Estimated by a model fitted to DFT

Formula & Symmetry & Case & Method & Remark & Result \\
\hline
monoclinic ZrO2 & - & vanadium interstitial next to a zirconium vacancy defect & surrogate HSE06 & shallow levels aren't counted & (-2/-3) triple acceptor level above the valence band 4.35 eV \\
monoclinic HfO2 & P21/c & interstitial Cu next to interstitial Mn & estimated HSE06 & shallow levels aren't counted & thermodynamic 0/-2 level above the valence band 5.07 eV \\
4H-SiC & - & Mg on the Si sublattice paired with substitutional Si on the C site at nearest-neighbour distance & surrogate HSE06 & shallow levels aren't counted & transition level above valence band (-1/-2) 2.17 eV \\
ceria (CeO2) & Fm-3m & interstitial Ni and Se substituting for O side by side & ML-estimated HSE06 & shallow levels aren't counted & ε(+8/+6) referenced to the valence band edge 0.36 eV \\
diamond cubic Si & - & first-neighbour pair formed by Zn at a site normally held by Si and substitutional In on the Si site & ML-HSE06 & shallow levels aren't counted & +1/0 thermodynamic level (from VBM) 0.01 eV \\
wurtzite AlN & - & B on Al's site next to O on N's site & estimated HSE06 & shallow levels aren't counted & E(+1/-1) − E_VBM 5.05 eV \\
α-Al2O3 & - & nearest-neighbor pair of Ta in place of one Al atom and Mn on the Al site & estimated HSE06 & shallow levels aren't counted & thermodynamic charge transition level (-3/-4) from the valence band 8.11 eV \\
rutile SnO2 & - & substitutional carbon on the oxygen sublattice paired with a fluorine atom occupying an oxygen site & surrogate HSE06 & shallow levels aren't counted & ε(+3/0) referenced to the valence band edge 2.16 eV \\
zinc-blende ZnS & - & Te replacing a S atom paired with a vacancy on the Zn site & ML-estimated HSE06 & shallow levels aren't counted & thermodynamic +1/0 level above the valence band 0.69 eV \\
HfZrO4 & Pc & nearest-neighbour pair of a single Si atom replacing Hf and substitutional Ta on the Zr site, an ordered alloy & surrogate HSE06 & shallow levels aren't counted & transition level above valence band (-3/-5) 5.53 eV \\
wurtzite GaN & - & substitutional S on the N site next to a single Fe interstitial & ML-estimated HSE06 & shallow levels aren't counted & transition level above valence band (+3/+2) 0.32 eV \\
cuprite Cu2O & - & 1NN complex of Sn on the Cu sublattice with an interstitial Ni atom & ML-predicted HSE06 & shallow levels aren't counted & ε(+1/0) above the valence band maximum 1.41 eV \\
α-quartz SiO2 & - & nearest-neighbour configuration of Ca occupying one Si site and Ga substituting for Si & ML-HSE06 & shallow levels aren't counted & ε(-1/-2) referenced to the valence band edge 3.57 eV \\
bulk 2H-WS2 & - & single Mo atom replacing W and one C atom in place of a host W atom side by side & ML-estimated HSE06 & shallow levels aren't counted & location of ε(-1/-2) above the valence band edge 1.11 eV \\
zinc-blende InP & F-43m & first-neighbour pair formed by the Mg_In substitutional defect and one Nb atom in place of a host In atom & surrogate HSE06 & shallow levels aren't counted & location of ε(0/-1) above the valence band edge 1.3 eV \\
HfSiO4 & I41/amd & 1NN complex of an empty O lattice site with the Ga-on-Si substitution & estimated HSE06 & shallow levels aren't counted & transition level above valence band (+2/+1) 0.43 eV \\
beta-Si3N4 & P63/m & substitutional C on the N sublattice paired with Sb replacing a Si atom & ML-predicted HSE06 & shallow levels aren't counted & transition level above valence band (0/-2) 4.43 eV \\
wurtzite BeO & - & Ta at a site normally held by Be with P occupying one O site as its nearest neighbour & surrogate HSE06 & shallow levels aren't counted & transition level above valence band (+5/+4) 0.42 eV \\
C & Fd-3m & K at an interstitial site and Ga occupying one C site on neighbouring sites & estimated HSE06 & shallow levels aren't counted & E(+1/0) − E_VBM 0.43 eV \\
anatase TiO2 & - & nearest-neighbour configuration of substitutional Nb on the Ti site and one La atom in place of a host Ti atom & ML-HSE06 & shallow levels aren't counted & position of the +2/+1 level above the VBM 0.83 eV \\
ZrSiO4 & I41/amd & nearest-neighbour configuration of substitutional Zn on the Zr site and N occupying one O site & estimated HSE06 & shallow levels aren't counted & transition level for +1/0 relative to the VBM 2.05 eV \\
diamond-cubic Ge & Fd-3m & one H atom in an interstitial position next to a single C interstitial & ML-estimated HSE06 & shallow levels aren't counted & 0/-1 level, VBM-referenced 0.53 eV \\
bixbyite Y2O3 & - & complex of F on the O sublattice and Mg on the Y sublattice at nearest-neighbour separation & ML-HSE06 & shallow levels aren't counted & transition level above valence band (0/-2) 5.45 eV \\
BN & F-43m & complex of substitutional Ti on the B site and a single W atom replacing B at nearest-neighbour separation & estimated HSE06 & shallow levels aren't counted & transition level above valence band (+2/+1) 2.75 eV \\